Estimates, from a fitted model

Columns: ML-estimated lattice parameter c [angstroms]; ML-estimated volume per atom [Å³ per atom]; ML-estimated Debye temperature [K]; ML-estimated bulk modulus [GPa]
EuMn2HO9 (P3121): 9.2, 14.0, 278, 34
Sr2Ni3As2O2 (I4/mmm): 14.0, 16.3, 275, 78
Ti4.7957Zr0.1483Si2.736Al0.32 (P63/mcm): 5.6, 15.8, 556, 140
HgGe6 (P63/mmc): 9.7, 21, 250, 66
CsH3SnO4 (I4_1/a): 7.7, 13.7, 254, 31
Ba-Ga-Co compound BaGa2Co2 (I4/mmm): 12.8, 20, 253, 56
FeH7C3BrO6 (P63): 7.8, 11.3, 305, 21
cesium silver selenide (CsAgSe) (P4/nmm): 7.9, 31, 149, 23
Na3H24RuCl6O12 (R-3c): 10.0, 11.1, 319, 20
calcium yttrium oxide (CaYO3) (P6_3cm): 12.5, 14.6, 489, 120
La4BaTeS6 (P6_3mc): 11.8, 27, 251, 61
Sr3V2S4O3 (P6_3): 6.9, 19.8, 281, 55
yttrium iron manganese silicide (YFe1.47Mn0.53Si2) (I4/mmm): 10.5, 15.4, 443, 120
potassium nickel manganese selenide (K0.95Ni1.36Mn0.5Se2) (I4/mmm): 16.9, 22, 191, 35
Sc-Mn-Al-Ga compound Sc3Mn3Al7Ga5 (P6_3/mmc): 5.8, 16.1, 455, 100
barium tin oxide (BaSn4O9) (P3): 8.0, 13.5, 400, 140
terbium iron gallium germanide (TbFeGa4Ge2) (R-3m): 17.7, 17.9, 317, 90
cesium copper iodide (Cs3CuI5) (P-62c): 12.3, 46, 101, 11
lithium zinc tin arsenide (Li2Zn3SnAs4) (P-3m1): 10.8, 20, 297, 52
scandium copper tin antimonide (ScCuSn0.3Sb0.7) (P6_3mc): 5.9, 19.1, 339, 80
SmNbPt (P-62m): 4.81, 21, 201, 130
lithium potassium platinum carbide (LiKPtC2) (P-3m1): 4.93, 19.2, 265, 47
PrAgCdAs2 (P-3m1): 6.8, 23, 236, 64
YHoO (I4/mmm): 11.5, 19.9, 314, 90